Estimates, from a fitted model

For each compound: ML-estimated bulk modulus [GPa]; ML-estimated thermal conductivity κ [W/(m K)]; ML-estimated formation enthalpy [eV/atom]
MoC (P-6m2, #187), 357 143 -0.21
VGe2, 135 10.2 -0.17
SrAl4Te3Se4, 30.4 0.97 -1.12
W3Sb3.6Te3.4, 79 3.24 -0.09
Al4SiGe4 (P63mc, #186), 73 6.0 -0.07
Rb2SrO2, 40.0 1.62 -1.94
ordered AlSb0.5P0.5, 73 16.9 -0.49
Al0.45Mn0.55, 105 21.2 -0.25
BaSiTe3, 23.1 0.62 -0.96
P2S3, 13.7 2.91 -0.25
BaNdFeCu0.5Ca0.5O5.08, 120 2.79 -2.72
Mg0.6S0.4 (Fm-3m, #225), 60 18.7 -1.26
MgHfO3 (R-3, #148), 167 7.6 -3.54
RbC3 (I4/mcm), 22.6 4.49 0.13
Ti2BN, 245 44.7 -1.43
Co2NPt, 245 18.3 -0.10
Cs3SmEr3F15, 42.3 1.20 -4.00
GeCo5, 179 23.2 -0.09
Na2Mg(SiO3)2, 75 2.69 -2.93
Mg(BF4)2, 20.3 4.18 -3.32
EuPd2.4Ir0.6B0.48, 138 11.3 -0.63
Ga0.2Si0.8, 84 17.9 0.02
FCd2, 59 38.1 -1.06
ZrBr4, 10.6 0.93 -1.58
YbCO3F, 100 3.63 -2.84
Rb3BaSb6F23, 20.1 0.72 -2.70
Ge0.94Al0.06O1.972H0.016, 86 10.4 -2.00
Mo3Rh2O10, 226 8.6 -1.62
KZr2Se6, 26.4 2.86 -1.31
Mg0.1935Cr0.0215Fe0.762O, 156 5.4 -1.81
Ba3Al12In4O27, 113 3.01 -3.10
Sr3ZnTe4, 36.7 1.25 -1.55